# Learned estimates of DFT results for materials that may not exist (not first-principles results)

Q: What does ML-r2SCAN+rVV10 give for the Ni–V exchange defect in NiV₂Se₄ (C2/m, No. 12) (charge: 0)?
A: The energy to exchange two nearby atoms is 0.42 eV.

Q: What does ML-r2SCAN give for a neutral carbon-site vacancy in TiVSiC (P6₃mc, No. 186) (C-rich)?
A: The defect formation energy is 2.13 eV.

Task: estimate the ML-r2SCAN+rVV10 result for Re₂O₅(SeO₄)₂ (Pba2, No. 32) (remark: without LO-TO splitting).
Answer: top optical phonon 1112 cm⁻¹

Q: What does ML-r2SCAN with HSE06's shift give for (ZrO₂)₀.₄₈₅(Al₂O₃)₀.₁₈₃(HfO₂)₀.₂₃₇(BaO)₀.₀₉₅ glass (remark: a learned potential made the glass; this method failed a lab check)?
A: The predicted Tauc gap is 5.37 eV.